MgBe3Zn4Te8 (#33) by ML-r²SCAN+rVV10 and r²SCAN -> highest piezoelectric d constant for shear deformation 1.43 pC/N
CsFe(HPO3)2 (P63mc) by ML-r²SCAN+U and HSE06 -> highest piezoelectric d constant for shear deformation 7.9 pC/N
Ca2TiO4 (P4322) by ML-DFT (r2SCAN) -> highest piezoelectric d constant for shear deformation 0.70 pC/N
NaInO2 (P41212) by ML-DFT (r2SCAN) -> highest piezoelectric d constant for shear deformation 0.66 pC/N
Sn3Si13 (#1) by ML-DFT (r2SCAN) -> highest piezoelectric d constant for shear deformation 0.36 pC/N
LaSF (lanthanum fluoride sulfide) (#187) by ML-DFT (r2SCAN) -> highest piezoelectric d constant for shear deformation 22.8 pC/N
Sr2YGaS5 (#36) by ML-DFT (r2SCAN) -> highest piezoelectric d constant for shear deformation 7.5 pC/N
AlGa2(PO4)3 (#5) by ML-r²SCAN+U and HSE06 -> highest piezoelectric d constant for shear deformation 8.4 pC/N
Sr3LaSiGdO8 (Amm2) by ML-r²SCAN+U and HSE06 -> highest piezoelectric d constant for shear deformation 10.4 pC/N
LaCa2H7 (#92) by ML-DFT (r2SCAN) -> highest piezoelectric d constant for shear deformation 1.45 pC/N
SrPtTeO6 (#149) by ML-DFT (r2SCAN) -> highest piezoelectric d constant for shear deformation 5.7 pC/N
SrPbCO4 (P212121) by ML-DFT (r2SCAN) -> highest piezoelectric d constant for shear deformation 5.9 pC/N
TiMo2O3(PO4)(P2O7) (#186) by ML-r²SCAN+U and HSE06 -> highest piezoelectric d constant for shear deformation 2.92 pC/N
InGa2Se3S (Cc) by ML-r²SCAN+rVV10 and r²SCAN -> highest piezoelectric d constant for shear deformation 10.3 pC/N
Ba2Hf2Ag4Te7Se (#23) by ML-r²SCAN+rVV10 and r²SCAN -> highest piezoelectric d constant for shear deformation 16.2 pC/N
RaCaTi2O6 (#38) by ML-DFT (r2SCAN) -> highest piezoelectric d constant for shear deformation 85 pC/N
BaZrGe2O7 (#5) by ML-DFT (r2SCAN) -> highest piezoelectric d constant for shear deformation 12.0 pC/N
K3Li(CN)4 (#161) by ML-DFT (r2SCAN) -> highest piezoelectric d constant for shear deformation 25.9 pC/N
Be4O3S (P1) by ML-DFT (r2SCAN) -> highest piezoelectric d constant for shear deformation 2.59 pC/N
MgIrGe2O7 (#8) by ML-DFT (r2SCAN) -> highest piezoelectric d constant for shear deformation 12.3 pC/N
CaAl2As2O7 (R32) by ML-DFT (r2SCAN) -> highest piezoelectric d constant for shear deformation 6.6 pC/N
CsSc2BeTe2Cl5 (#186) by ML-r²SCAN+rVV10 and r²SCAN -> highest piezoelectric d constant for shear deformation 5.1 pC/N
Ga2SSe2 (I41md) by ML-r²SCAN+rVV10 and r²SCAN -> highest piezoelectric d constant for shear deformation 4.1 pC/N
K2SnO2 (#19) by ML-DFT (r2SCAN) -> highest piezoelectric d constant for shear deformation 6.6 pC/N